ML-DFT (r2SCAN) gives tetragonal MgMo$_{2}$Ir$_{3}$ in P4/mmm, tetragonal a formation energy per atom of -0.3 eV/atom.

ML-DFT (r2SCAN) predicts that tetragonal La$_{2}$Ni$_{4}$CuSb$_{3}$ in P$\bar{4}$m2, tetragonal has an estimated bandgap energy of 0.0 eV.

ML-DFT (r2SCAN) predicts that Al7Ga6Ag16Mo in Fm-3m has a compression modulus of 105 GPa.

ML-r2SCAN+U and HSE06 gives monoclinic Na$_{2}$Ni$_{5}$CoO$_{12}$ in P2/m, monoclinic an optical dielectric constant of 5.7.

ML-hybrid DFT (HSE06) predicts that monoclinic Ag$_{2}$GeS$_{3}$ in P2$_{1}$/c, monoclinic has an optical dielectric constant of 6.0.

ML-DFT (r2SCAN) predicts that a-Mo-B-Al (40 at.% B and 18 at.% Al, balance Mo) (remark: a learned potential made the glass; the modulus is about 15% above a fully relaxed glass's) has a Young's modulus of 239 GPa.

an ML model of the study of a defect (r2SCAN+rVV10, against HSE06's band edges) predicts that Cd on Ge's site in Ge4SeS3 in P-1 (remark: further charges may be stable) has a mid-gap defect formation energy in the most favourable chemical-potential limit of 0.5 eV.

ML-HSE06 + SOC gives the InP/ZnSe$_{1-x}$Te$_{x}$ (x = 0.6875) interface, pseudomorphic on InP(001) (remark: this method failed a lab check) a band offset VBM(first layer) − VBM(second layer) of -0.3 eV.

ML-r2SCAN with HSE06 band edges gives Ti-site Ta (Ta$_\text{Ti}$) in cubic ordered Ti$_{0.5}$Zr$_{0.5}$O$_{2}$ in F$\bar{4}$3m, cubic (remark: further charges may be stable) a (+/0) thermodynamic transition level above the valence band edge of 4.6 eV.

ML-r2SCAN with HSE06 band edges predicts that antisite In on the Si sublattice (In$_\text{Si}$) in monoclinic In$_{24}$IrSi$_{23}$O$_{72}$ in C2, monoclinic (at the allowed chemical potentials that minimize its formation energy) (remark: further charges may be stable) has a midgap formation energy of 1.1 eV.

ML-r2SCAN+rVV10 gives RbPdH in Cmcm an average electron effective mass of 0.6 mₑ.

ML-r2SCAN with HSE06 band edges gives As-site Mo (Mo$_\text{As}$) in hexagonal CaCuAs in P6$_{3}$/mmc, hexagonal (remark: further charges may be stable) a (0/-) thermodynamic transition level above the valence band edge of 0.1 eV.

ML-r2SCAN+rVV10 with HSE06 band edges gives Pd(001) on SnO(001) (litharge structure) a Schottky barrier to the conduction band of 0.0 eV.

ML-hybrid DFT (HSE06) predicts that a (0001)-oriented surface of trigonal SrMnSO$_{6}$ in P312, trigonal (from the bulk band edges) has an IP of 4.5 eV.

ML-DFT (r2SCAN) gives a neutral Se-site vacancy (V$_\text{Se}$) in orthorhombic AgMg$_{2}$InSe$_{4}$ in Pmn2$_{1}$, orthorhombic (Se-rich chemical potentials) a defect formation energy of 2.8 eV.

ML-DFT (r2SCAN) predicts that a (100)-oriented surface of monoclinic La$_{3}$RuC$_{4}$ in C2/m, monoclinic has a vacuum work function of 2.6 eV.